Machine-learning estimates, not calculations

film of cubic ZnSe2(100) on tetragonal Sr2TiO4(001) by ML-predicted r²SCAN+rVV10 → work of separation 0.39 J/m²
Sr(001) on ZnTiO3(0001) (ilmenite structure) by ML-predicted r²SCAN+rVV10 (remark: this method failed a lab check: a work of adhesion's change between two substrates) → work of separation 1.9 J/m²
film of monoclinic MgV2O6(001) on rhombohedral InBO3(10-11) by ML-predicted r²SCAN+rVV10 → work of separation 1.08 J/m²
R-3m RbTbSe2(11-20) on P4/nmm BaHfN2(001) by ML-predicted r²SCAN+rVV10 → work of separation 0.66 J/m²
rutile-structured GeO2(100)/Ga(010) interface by ML-predicted r²SCAN+rVV10 (remark: this method failed a lab check: a work of adhesion's change between two substrates) → work of separation 1.06 J/m²
Pm-3n Nb3Ge(100) on I-4 Zr3Te(100) by ML-predicted r²SCAN+rVV10 → work of separation 3.35 J/m²
film of β-CdUO4(010) on tetragonal CuGaS2(103) by ML-predicted r²SCAN+rVV10 → work of separation 0.75 J/m²
film of CsCl-type HoHg(110) on tetragonal AgAlSe2(101) by ML-predicted r²SCAN+rVV10 (remark: this method failed a lab check: work of separation) → work of separation 1.68 J/m²
film of cubic GaN(110) on tetragonal Ga2Te5(101) by ML-predicted r²SCAN+rVV10 → work of separation 0.68 J/m²
film of orthorhombic Y3Ge5(011) on cubic MgAl2O4(100) by ML-predicted r²SCAN+rVV10 (remark: this method failed a lab check: work of separation) → work of separation 1.97 J/m²
film of C15 MgCu2(111) on orthorhombic Si2CN4(100) by ML-predicted r²SCAN+rVV10 (remark: this method failed a lab check: work of separation) → work of separation 1.51 J/m²
film of hexagonal Tm(0001) on cubic LaB6(111) by ML-predicted r²SCAN+rVV10 → work of separation 2.86 J/m²
film of hexagonal Ru7B3(11-20) on cubic RuSi(110) by ML-predicted r²SCAN+rVV10 (remark: this method failed a lab check: work of separation) → work of separation 4.67 J/m²
film of hexagonal LaZn5(11-21) on rhombohedral GaBO3(10-11) by ML-predicted r²SCAN+rVV10 (remark: this method failed a lab check: work of separation) → work of separation 1.59 J/m²
R-3m Ti5Al2C3(0001) on Pnma TcP3(100) by ML-predicted r²SCAN+rVV10 (remark: this method failed a lab check: work of separation) → work of separation 4.95 J/m²
Al(001) on TaN(001) (rock salt structure) by ML-predicted r²SCAN+rVV10 (remark: this method has passed no lab check, and failed one on pairs that react) → work of separation 2.13 J/m²
Ccce AuSn4(010) on Pm-3m ScRh3(110) by ML-predicted r²SCAN+rVV10 → work of separation 3.45 J/m²
film of hexagonal CaIn2P2(0001) on cubic SrCl2(110) by ML-predicted r²SCAN+rVV10 → work of separation 0.61 J/m²
film of hexagonal VP(10-10) on cubic SrSe(100) by ML-predicted r²SCAN+rVV10 (remark: this method failed a lab check: work of separation) → work of separation 0.42 J/m²
film of L12 CuAu3(110) on orthorhombic La2TiO5(001) by ML-predicted r²SCAN+rVV10 (remark: this method failed a lab check: work of separation) → work of separation 1.36 J/m²
Pm-3m ScPd3(100) on I41/amd YSi2(001) by ML-predicted r²SCAN+rVV10 → work of separation 4.56 J/m²
Im-3m W(110) on R-3c Ga2O3(10-11) by ML-predicted r²SCAN+rVV10 (remark: this method failed a lab check: work of separation) → work of separation 2.77 J/m²
R-3m CaCN2(01-12) on Fm-3m MgSe(100) by ML-predicted r²SCAN+rVV10 → work of separation 0.54 J/m²
film of cubic CoSi2(111) on hexagonal Be(0001) by ML-predicted r²SCAN+rVV10 → work of separation 3.03 J/m²
P6/mmm NbAu2(11-20) on P4/nmm ZrSiS(001) by ML-predicted r²SCAN+rVV10 → work of separation 1.37 J/m²
film of cubic LuMg(100) on bcc Na(110) by ML-predicted r²SCAN+rVV10 → work of separation 0.94 J/m²
film of cubic Cu3TaS4(110) on cubic SrTiO3(110) by ML-predicted r²SCAN+rVV10 → work of separation 0.88 J/m²
film of tetragonal MnO2(110) on cubic Xe(110) by ML-predicted r²SCAN+rVV10 → work of separation 0.41 J/m²
film of WC-type ZrTe(10-11) on cubic PbS(110) by ML-predicted r²SCAN+rVV10 (remark: this method failed a lab check: work of separation) → work of separation 1.56 J/m²
Ta2O5(110)/Au(001) interface by ML-predicted r²SCAN+rVV10 (remark: this method failed a lab check: a work of adhesion's change between two substrates) → work of separation 0.78 J/m²
film of bcc W(110) on trigonal ZrS2(0001) by ML-predicted r²SCAN+rVV10 (remark: this method failed a lab check: work of separation) → work of separation 1.81 J/m²
P63/mmc Ru(0001) on I41md TaAs(103) by ML-predicted r²SCAN+rVV10 → work of separation 3.41 J/m²